glassy (TeO2)0.63(Bi2O3)0.148(La2O3)0.086(WO3)0.136 / ML-r²SCAN+rVV10 (remark: a learned potential made the glass) / Young's modulus: 43.9 GPa
monolayer phosphorene on RuO2(110) / ML-r²SCAN+rVV10 with HSE06 band edges (remark: this method failed a lab check) / electron barrier: 0.35 eV
GaAs(111)B [F-43m] covered by BaMg2P2(0001) [P-3m1] / ML-r²SCAN+rVV10 (remark: this method failed a lab check) / work of separation: 1.30 J/m²
Tb3Sc4Cu5Pt3Au8 [Pmm2] / ML-r2SCAN / bulk modulus: 124 GPa
AgAl5S8 [C2] / ML-HSE06 / predicted band gap: 2.84 eV
4H-SiC(000-1) with a Mo3S4 overlayer / ML-r²SCAN with HSE06 band edges (remark: this method failed a lab check) / electron barrier: 1.64 eV
LiPdGe [Pnma] / ML-r²SCAN+rVV10 / predicted band gap: 0.00 eV
Ba7TeP8Pt8 [Pbam] / ML-r2SCAN (remark: without LO-TO splitting) / highest zone-center phonon: 392 cm⁻¹
Ag2Sn2SeO3 [C2], F_Se center, optimal growth conditions for forming the defect / ML-r²SCAN+rVV10 with HSE06 band edges (remark: further charges may be stable) / formation energy with Fermi level in mid gap: 0.92 eV
bilayer of SbAsO4 / ML-r²SCAN+rVV10 (remark: this method failed a lab check) / work of separation: 0.436 J/m²
Cs2CaEuBi2 [P-4m2], Cs_i center, optimal growth conditions for forming the defect / ML-r²SCAN+rVV10 with HSE06 band edges (remark: further charges may be stable) / formation energy with Fermi level in mid gap: 0.76 eV
In3CoBi11O22 [R3] / ML-r²SCAN+U / hole mass: 8.6 m_e